Within ML-r2SCAN meta-GGA, LuSi on Ge(001) is found to have an interfacial energy σ of 0.31 J/m².
Within ML-r2SCAN+rVV10, a fergusonite PrNbO₄ (010)/cubic BaSnO₃ (100) stack (remark: this method failed a lab check) is found to have a work of separation per unit area of 1.41 J/m².
The Be(Te) defect in Hg₃BeTe₄ in I4̄2m was studied in ML-r2SCAN with HSE06 band edges (remark: further charges may be stable), where its (+1/0) thermodynamic transition level above the valence band edge equals 0.50 eV.
GeWO₅ in P2₁2₁2₁ was studied in ML-HSE06 hybrid DFT, where its estimated energy band gap equals 4.18 eV.
amorphous Hf56Al44 oxynitride with 11% N was studied in ML-r2SCAN+rVV10 (remark: a learned potential made the glass), where its gravimetric density equals 7.32 g/cm³.
I41/a CaMoO4(001) on P-3m1 Ba3MgNb2O9(01-11) was studied in ML-r2SCAN+rVV10 with HSE06 band edges, where its valence band offset E_v(CaMoO₄) − E_v(Ba₃MgNb₂O₉) equals -1.23 eV.
Within ML-HSE06 with spin-orbit coupling, Ge2Sb2Ir2Se11 in P-421c is found to have an estimated energy band gap of 1.21 eV.
Y₂Ga₆SbRh₁₅ in P3̄1m was studied in ML-r2SCAN meta-GGA, where its bulk resistivity at room temperature equals 52 μΩ-cm.
F-43m BeS(110) on Fm-3m CdF2(110) was studied in ML-r2SCAN+rVV10 with HSE06 band edges, where its valence band offset E_v(BeS) − E_v(CdF₂) equals 3.82 eV.
Within ML-r2SCAN meta-GGA, a (100)-oriented Hf₂Ti₂V₂O₁₃ surface in Cmm2 is found to have a surface energy σ of 0.67 J/m².
One aluminum and one nickel atom with their lattice sites swapped in CaNiAl₃ in I4mm (charge: 0) was studied in ML-r2SCAN meta-GGA, where its formation energy of a close antisite pair equals 0.72 eV.
Within ML-r2SCAN+rVV10, RbAsS2 in C2/c is found to have an electron effective mass of 1.01 m_0.
NaFr7U2O10 in Pm was studied in ML-r2SCAN meta-GGA, where its bulk modulus B_0 equals 36.8 GPa.
Within ML-r2SCAN meta-GGA, LiAgV₂O₄F₄ in P2/c is found to have a static dielectric constant of 14.3.
Within ML-r2SCAN meta-GGA, RbTiNH4F14 in I-4 is found to have a ΔH_f of -1.96 eV/atom.
Within ML-r2SCAN meta-GGA, CsCrP₂Se₂S₅ in C2 is found to have an electronic contribution to the dielectric constant of 4.99.
a SiGe (90.625% Ge)/SiGe (40.625% Ge) heterostructure on a (110) GaAs substrate was studied in ML-HSE06 + SOC (remark: this method failed a lab check), where its conduction band offset E_c(Si₀.₅₉₃₇₅Ge₀.₄₀₆₂₅) − E_c(Si₀.₀₉₃₇₅Ge₀.₉₀₆₂₅) equals -0.19 eV.
The (11-20) surface of CaSbO3 in R3 (from the bulk band edges) was studied in ML-HSE06 hybrid DFT, where its E_vac − E_VBM equals 5.93 eV.
Within ML-r2SCAN meta-GGA, CaInSn in P6̄2m is found to have a plasma energy ħω_p of 3.52 eV.
AcCuTeO₆ in P312 was studied in ML-r2SCAN meta-GGA, where its ΔH_f equals -1.79 eV/atom.
AlS in P6₃/mmc was studied in ML-r2SCAN+rVV10, where its valence-band hole effective mass equals 0.67 m_0.
The (010) surface of Sr3Al2O6 in Cm was studied in ML-r2SCAN meta-GGA, where its E_vac − E_VBM equals 4.22 eV.
monolayer h-BN on Ru(11-20) was studied in ML-r2SCAN+rVV10, where its unrelaxed W_sep equals 1.19 J/m².
Within an ML model of the study of adsorption in HSE06 (starting from r2SCAN's structures), a (100)-oriented Ti₄InN₂ surface in Cmcm is found to have a hydrogen adsorption energy calculated with the HSE06 hybrid functional of -1.15 eV.